{"compound": "iridium palladium antimonide (IrPdSb4)", "space_group": "No. 14", "method": "ML-r2SCAN", "ħω_p (max) [eV]": 3.54}
{"compound": "Ga3Fe8Ni intermetallic", "space_group": "No. 166", "method": "ML-r2SCAN", "ħω_p (max) [eV]": 5.68}
{"compound": "HfPd intermetallic", "space_group": "No. 63", "method": "ML-r2SCAN", "ħω_p (max) [eV]": 4.08}
{"compound": "lanthanum yttrium nickel oxide (La16Y7NiO16)", "space_group": "No. 82", "method": "ML-r2SCAN", "ħω_p (max) [eV]": 2.15}
{"compound": "TiGeSe4", "space_group": "No. 12", "method": "ML-r2SCAN+rVV10", "ħω_p (max) [eV]": 3.12}
{"compound": "Ti3Re23Si3", "space_group": "R3m", "method": "ML-r2SCAN", "ħω_p (max) [eV]": 2.50}
{"compound": "titanium iron nitride (Ti4FeN3)", "space_group": "No. 139", "method": "ML-r2SCAN", "ħω_p (max) [eV]": 3.50}
{"compound": "SnFeAl2 intermetallic", "space_group": "No. 70", "method": "ML-r2SCAN", "ħω_p (max) [eV]": 3.33}
{"compound": "Ca2MgPd2", "space_group": "C2/c", "method": "ML-r2SCAN", "ħω_p (max) [eV]": 4.38}
{"compound": "technetium cobalt boride (Tc3Co3B2)", "space_group": "No. 4", "method": "ML-r2SCAN", "ħω_p (max) [eV]": 2.08}
{"compound": "Ta7NbPd7Rh32O", "space_group": "No. 6", "method": "ML-r2SCAN", "ħω_p (max) [eV]": 4.04}
{"compound": "CeCu4Ga4Al4 intermetallic", "space_group": "No. 139", "method": "ML-r2SCAN", "ħω_p (max) [eV]": 4.46}
{"compound": "SrLa2Ag9", "space_group": "R-3m", "method": "ML-r2SCAN", "ħω_p (max) [eV]": 3.38}
{"compound": "aluminum iridium oxide (AlIr2O6)", "space_group": "No. 65", "method": "ML-r2SCAN", "ħω_p (max) [eV]": 2.14}
{"compound": "TiPbBi", "space_group": "Fddd", "method": "ML-r2SCAN", "ħω_p (max) [eV]": 3.27}
{"compound": "strontium calcium gallium germanide (SrCaGaGe)", "space_group": "No. 38", "method": "ML-r2SCAN", "ħω_p (max) [eV]": 3.41}
{"compound": "TbAuZn2", "space_group": "Cmcm", "method": "ML-r2SCAN", "ħω_p (max) [eV]": 5.10}
{"compound": "LuUSi4Ir6", "space_group": "No. 25", "method": "ML-r2SCAN", "ħω_p (max) [eV]": 3.28}
{"compound": "Mg11Ni4In9 intermetallic", "space_group": "No. 65", "method": "ML-r2SCAN", "ħω_p (max) [eV]": 5.87}
{"compound": "LaRuHf", "space_group": "Pnma", "method": "ML-r2SCAN", "ħω_p (max) [eV]": 3.37}
{"compound": "BeNb4Fe18Cu intermetallic", "space_group": "No. 186", "method": "ML-r2SCAN", "ħω_p (max) [eV]": 2.46}
{"compound": "zirconium nickel phosphide (Zr4NiP2)", "space_group": "No. 140", "method": "ML-r2SCAN", "ħω_p (max) [eV]": 3.15}
{"compound": "Ag28Mo9Ru3", "space_group": "P21/m", "method": "ML-r2SCAN", "ħω_p (max) [eV]": 3.87}
{"compound": "AuFe2Ni3 intermetallic", "space_group": "No. 191", "method": "ML-r2SCAN", "ħω_p (max) [eV]": 6.05}
{"compound": "Sc3PdPt2Sn3 intermetallic", "space_group": "No. 189", "method": "ML-r2SCAN", "ħω_p (max) [eV]": 4.90}
{"compound": "molybdenum silicide (Mo5Si2)", "space_group": "No. 15", "method": "ML-r2SCAN", "ħω_p (max) [eV]": 3.60}
{"compound": "lanthanum osmium germanide (LaOsGe)", "space_group": "No. 129", "method": "ML-r2SCAN", "ħω_p (max) [eV]": 3.37}
{"compound": "CaCrFe2CoSi3", "space_group": "P1", "method": "ML-r2SCAN", "ħω_p (max) [eV]": 2.25}
{"compound": "La2Al4Ge2B3", "space_group": "Amm2", "method": "ML-r2SCAN", "ħω_p (max) [eV]": 4.42}
{"compound": "Pt2PdZn6 intermetallic", "space_group": "No. 162", "method": "ML-r2SCAN", "ħω_p (max) [eV]": 7.15}
{"compound": "Sr3In7Bi4 intermetallic", "space_group": "No. 160", "method": "ML-r2SCAN", "ħω_p (max) [eV]": 3.09}
{"compound": "Ti8FePd3 intermetallic", "space_group": "No. 123", "method": "ML-r2SCAN", "ħω_p (max) [eV]": 4.27}